Task: estimate the ML-r2SCAN result for a Ta7Ru6(01-12) slab in R-3m.
Answer: E_vac − EF 4.34 eV

Task: estimate the ML-r2SCAN+rVV10 result for Zr2N in I41/amd.
Answer: incompressibility 178 GPa

Task: estimate the ML-r2SCAN+rVV10 result for Li2ZrCl4 in P-42m.
Answer: incompressibility 30.5 GPa

Q: What does ML-r2SCAN+rVV10 with HSE06 band edges give for monolayer BiOI on NbC(100) (remark: this method failed a lab check)?
A: The φBn is -0.58 eV.

Q: What does ML-r2SCAN give for ZrV2Tc2Rh in Pmma?
A: The incompressibility is 228 GPa.

Task: estimate the ML-HSE06 + spin-orbit coupling result for the AlGaAs (Al fraction 0.3125)/AlGaAs (Al fraction 0.25) heterojunction on GaAs0.25P0.75(110) (remark: this method failed a lab check).
Answer: CBO (second layer − the first layer) 0.01 eV

Q: What does ML-r2SCAN+rVV10 give for C10H8Br2HgN2S2 in C2/c?
A: The average electron effective mass is 3.7 m₀.

Q: What does ML-r2SCAN give for Sr5Zn5Ga4Ag2 in Pmn21?
A: The shear elastic modulus is 23.3 GPa.

Q: What does ML-r2SCAN+U give for MnIrGeO6 in P-31c?
A: The ΔEf is -1.48 eV per atom.

Q: What does ML-r2SCAN give for Tl3Mn2PaS6 in C2/m (at 300 K)?
A: The isotopically pure κph is 0.80 W m-1 K-1.

Task: estimate the ML-r2SCAN result for a neutral O vacancy in Sc3InO6 in Cmc21 (O-rich).
Answer: E_f 3.81 eV

Q: What does ML-r2SCAN+rVV10 give for Y6Bi2Sn3Te in Pm?
A: The ΔEf is -1.09 eV per atom.

Task: estimate the ML-r2SCAN+rVV10 result for amorphous Al–B alloy (71 at.% Al and 29 at.% B, ρ = 2.215 g/cm³) (remark: a learned potential made the glass).
Answer: energy of formation from the elements 0.20 eV per atom

Q: What does ML-r2SCAN give for MnAu6Al in Fmmm?
A: The bulk resistivity at room temperature is 12.5 μΩ·cm.

Q: What does ML-r2SCAN+U give for Ba3FeCu2O9 in P-3m1?
A: The shear elastic modulus is 66 GPa.

Task: estimate the ML model of a learned potential result for a-Ti-Si-O-N (cation ratio Ti:Si = 60:40, N/(N+O) = 0.3).
Answer: density ρ 3.62 g/cm3

Task: estimate the ML-HSE06 result for Ca2YMn2F11 in P32.
Answer: estimated energy gap 5.66 eV

Task: estimate the ML-r2SCAN+rVV10 result for Rb2CuBr7 in I4/mmm.
Answer: hole effective mass 0.70 m₀

Task: estimate the ML-r2SCAN result for a neutral copper vacancy (V_Cu) in Tl2Cu2ThSe4 in C2/m (Cu-rich).
Answer: E_f 0.28 eV

Q: What does ML-HSE06 + spin-orbit coupling give for In0.3125Ga0.6875As/InP on GaAs(001) (remark: this method failed a lab check)?
A: The VBO (first layer − the second layer) is 0.42 eV.

Task: estimate the ML-r2SCAN+rVV10 result for CaI2(0001)/HfS2(0001) (remark: this method failed a lab check).
Answer: work per unit area to separate the interface into two free surfaces 0.20 J/m^2

Task: estimate the ML model of a dielectric-dependent hybrid + spin-orbit coupling result for La0.5Bi0.5LuO3/PbSnO3 on GdScO3(001) (remark: this method failed a lab check).
Answer: VBO (first layer − the second layer) 0.51 eV

Q: What does ML-r2SCAN give for Co4IrPd4 in Cmcm?
A: The bare plasma frequency ωpl is 4.83 eV.

Task: estimate the ML-r2SCAN+rVV10 result for monolayer ZrSe2/Os(0001).
Answer: unrelaxed work of separation W_sep 1.47 J/m^2